* GaAl₇O₁₂ [R-3, no. 148], vanadium at the gallium position: ML-HSE06 (remark: further charges may be stable) (+/0) thermodynamic transition level above the valence band edge 2.80 eV
* LaBe₃N₃ [Pm-3n, no. 223], zirconium at the lanthanum position (Zr_{La}): ML-r2SCAN with HSE06 band edges (remark: further charges may be stable) (+/0) thermodynamic transition level above the valence band edge 2.25 eV
* Sr₃TaTc₂AsO₈ [P2₁, no. 4], molybdenum at the tantalum position (Mo_{Ta}): ML-HSE06 (remark: further charges may be stable) (+/0) thermodynamic transition level above the valence band edge 0.47 eV
* MgGeN₂ (magnesium germanium nitride) [I-42d, no. 122], carbon at the nitrogen position (C_{N}): ML-HSE06 (remark: further charges may be stable) (+/0) thermodynamic transition level above the valence band edge 0.48 eV
* Na6NBr3 [Ibca], interstitial Na: ML-HSE06 (remark: further charges may be stable) (+/0) thermodynamic transition level above the valence band edge 2.29 eV
* Zn₄HgSe₅ [I-4, no. 82], native selenium interstitial (Seᵢ): ML-HSE06 (remark: further charges may be stable) (+/0) thermodynamic transition level above the valence band edge 0.39 eV
* BaTlScS₃ [Cmcm, no. 63], vacant sulfur site (Vac_{S}): ML-r2SCAN with HSE06 band edges (remark: further charges may be stable) (+/0) thermodynamic transition level above the valence band edge 1.63 eV
* In₆WO₁₂ [R-3, no. 148], copper at the indium position (Cu_{In}): ML-r2SCAN with HSE06 band edges (remark: further charges may be stable) (+/0) thermodynamic transition level above the valence band edge 1.10 eV
* Zn₃GeO₅ [P2₁, no. 4], nitrogen at the oxygen position (N_{O}): ML-HSE06 (remark: further charges may be stable) (+/0) thermodynamic transition level above the valence band edge 0.45 eV
* BVO₄ [I-4, no. 82], nitrogen at the oxygen position (N_{O}): ML-HSE06 (remark: further charges may be stable) (+/0) thermodynamic transition level above the valence band edge 1.30 eV
* Ca2SnO4 [Pbca], Cl on O's site: ML-HSE06 (remark: further charges may be stable) (+/0) thermodynamic transition level above the valence band edge 4.49 eV
* FeSbSe [P2₁/c, no. 14], fluorine at the selenium position (F_{Se}): ML-r2SCAN with HSE06 band edges (remark: further charges may be stable) (+/0) thermodynamic transition level above the valence band edge 0.43 eV